Estimated by a model fitted to DFT

crystal	symmetry	system	functional	remark	result
cubic gallium(III) arsenide	-	F$_{As}$-Te$_{As}$ complex	estimated hybrid DFT (HSE06)	-	binding energy of the complex ((F$_{As}$–Te$_{As}$)$^{-}$ from F$_{As}^{2-}$ + Te$_{As}^{+}$, positive means attraction) 1.11 eV
tetragonal hafnium orthosilicate	I4$_1$/amd	Sn$_{Hf}$-C$_{i}$ complex	surrogate hybrid DFT (HSE06)	-	binding energy of the complex (p-type limit, E$_F$ = E$_v$, positive means attraction) -0.11 eV
hexagonal lanthanum(III) oxide	P$\bar{3}$m1	interstitial Lu (Lu$_{i}$) diffusion, 3+ charge state	ML-predicted DFT (r2SCAN)	-	migration barrier 1.65 eV
alpha-aluminium oxide	R$\bar{3}$c	Cu$_{Al}$-Hf$_{Al}$ complex	surrogate hybrid DFT (HSE06)	-	binding energy of the complex ((Cu$_{Al}$–Hf$_{Al}$)$^{-}$ from Cu$_{Al}^{2-}$ + Hf$_{Al}^{+}$, positive means attraction) 1.48 eV
zinc-blende gallium(III) phosphide	F$\bar{4}$3m	Sb–vacancy pair moving on the Ga sublattice, 1- charge state	ML-predicted DFT (r2SCAN)	-	migration barrier 2.35 eV
beta-gallia	-	W$_{Ga}$-V$_{O}$ complex	estimated hybrid DFT (HSE06)	shallow levels aren't counted	(2+/+) defect level above the top of the valence band 2.45 eV
tetragonal zirconium oxide	P4$_2$/nmc	interstitial Mo (Mo$_{i}$) diffusion, neutral charge state	estimated DFT (r2SCAN)	-	migration barrier 1.84 eV
4H-silicon carbide	P6$_3$mc	interstitial As (As$_{i}$) diffusion, 1+ charge state	estimated hybrid DFT (HSE06)	-	migration barrier 2.48 eV
wurtzite GaN	P63mc	vacancy of N next to interstitial Ni	ML-predicted hybrid DFT (HSE06)	shallow levels aren't counted	(+/0) defect level above the top of the valence band 2.52 eV
tetragonal strontium titanium oxide	I4/mcm	interstitial N (N$_{i}$) diffusion, 5+ charge state	ML-estimated hybrid DFT (HSE06)	-	migration barrier 1.85 eV
zinc-blende indium(III) phosphide	F$\bar{4}$3m	Cd–vacancy pair moving on the In sublattice, 4- charge state	surrogate hybrid DFT (HSE06)	-	migration barrier 1.83 eV
silicon-I	-	Cl$_{i}$-Cr$_{i}$ complex	estimated hybrid DFT (HSE06)	shallow levels aren't counted	(+/0) defect level above the top of the valence band 0.99 eV
rock-salt tantalum monocarbide	Fm$\bar{3}$m	Ca–vacancy pair moving on the Ta sublattice	surrogate DFT (r2SCAN)	-	migration barrier 4.57 eV
β-silicon nitride	P6$_3$/m	S$_{N}$-H$_{i}$ complex	estimated hybrid DFT (HSE06)	shallow levels aren't counted	(2+/0) defect level above the top of the valence band 2.28 eV
2H-MoS2	P63/mmc	Ge on Mo's site next to a vacancy of S	ML-hybrid DFT (HSE06)	-	binding energy of the complex ((Ge$_{Mo}$–V$_{S}$)$^{0}$ from Ge$_{Mo}^{0}$ + V$_{S}^{0}$, positive means attraction) 0.67 eV
cubic carbon	Fd$\bar{3}$m	S$_{C}$-Y$_{C}$ complex	estimated hybrid DFT (HSE06)	-	binding energy of the complex ((S$_{C}$–Y$_{C}$)$^{+}$ from S$_{C}^{2+}$ + Y$_{C}^{-}$, positive means attraction) 3.88 eV
anatase titania	-	Na$_{Ti}$-Si$_{O}$ complex	ML-estimated hybrid DFT (HSE06)	shallow levels aren't counted	(-/3-) defect level above the top of the valence band 3.4 eV
monoclinic hafnium dioxide	-	Cu$_{Hf}$-K$_{i}$ complex	estimated hybrid DFT (HSE06)	-	binding energy of the complex (neutral pair from neutral constituents, positive means attraction) 5.87 eV
monoclinic IGZO	P2/m	Mg$_{Zn}$-Sr$_{Ga}$ complex, an ordered alloy	surrogate hybrid DFT (HSE06)	shallow levels aren't counted	(+/0) defect level above the top of the valence band 0.44 eV
rutile stannic oxide	P4$_2$/mnm	Al$_{Sn}$-Te$_{O}$ complex	surrogate hybrid DFT (HSE06)	-	binding energy of the complex ((Al$_{Sn}$–Te$_{O}$)$^{-}$ from Al$_{Sn}^{-}$ + Te$_{O}^{0}$, positive means attraction) 0.62 eV
α-quartz silicon dioxide	P3$_2$21	Cu$_{Si}$-Cr$_{i}$ complex	ML-predicted hybrid DFT (HSE06)	-	binding energy of the complex ((Cu$_{Si}$–Cr$_{i}$)$^{3-}$ from Cu$_{Si}^{3-}$ + Cr$_{i}^{0}$, positive means attraction) 1.39 eV
diamond-cubic germanium	-	Re$_{Ge}$-Cu$_{i}$ complex	ML-predicted hybrid DFT (HSE06)	shallow levels aren't counted	(2+/+) defect level below the bottom of the conduction band 0.35 eV
rock-salt magnesia	Fm$\bar{3}$m	Cl–vacancy pair moving on the O sublattice, 3+ charge state	surrogate DFT (r2SCAN)	-	migration barrier 2.19 eV
rock-salt zirconium mononitride	Fm$\bar{3}$m	Bi–vacancy pair moving on the Zr sublattice	estimated DFT (r2SCAN)	-	migration barrier 3.87 eV
bixbyite In2O3	Ia-3	Fe on In's site next to Ge on In's site	surrogate hybrid DFT (HSE06)	-	binding energy of the complex (Fermi level at the host's own trapped hole's level, positive means attraction) -0.21 eV
zinc-blende SiGe	F-43m	vanadium (V, which isn't a vacancy) on Si's site next to interstitial Li, an ordered alloy	estimated hybrid DFT (HSE06)	shallow levels aren't counted	(+/0) defect level below the bottom of the conduction band 0.86 eV
2H-WSe2	P63/mmc	Hf on W's site next to La on W's site	ML-hybrid DFT (HSE06)	-	binding energy of the complex (E$_F$ = E$_v$ + E$_g$/2, positive means attraction) 0.26 eV
monoclinic ordered Hf$_{0.5}$Zr$_{0.5}$O$_2$	Pc	Be$_{Zr}$-Na$_{Zr}$ complex, an ordered alloy	ML-hybrid DFT (HSE06)	-	binding energy of the complex (neutral pair from neutral constituents, positive means attraction) 1.86 eV
cubic boron arsenide	-	C$_{As}$-Li$_{i}$ complex	ML-estimated hybrid DFT (HSE06)	-	binding energy of the complex (neutral pair from neutral constituents, positive means attraction) 2.56 eV
sinoite (disilicon dinitride oxide)	-	Co$_{i}$-K$_{i}$ complex	ML-predicted hybrid DFT (HSE06)	-	binding energy of the complex ((Co$_{i}$–K$_{i}$)$^{2+}$ from Co$_{i}^{+}$ + K$_{i}^{+}$, positive means attraction) -0.58 eV
tetragonal zirconium orthosilicate	I4$_1$/amd	In$_{Si}$-C$_{i}$ complex	ML-hybrid DFT (HSE06)	-	binding energy of the complex ((In$_{Si}$–C$_{i}$)$^{0}$ from In$_{Si}^{-}$ + C$_{i}^{+}$, positive means attraction) 0.78 eV
h-BN	P63/mmc	Ge on B's site next to Nb on B's site	ML-estimated hybrid DFT (HSE06)	shallow levels aren't counted	(3+/2+) defect level above the top of the valence band 0.78 eV